Approximate values from a learned model for known or invented materials (not first-principles results).

ML-r2SCAN+rVV10 run on C12H12PbTe6 in C2/c finished: universal anisotropy index = 3.3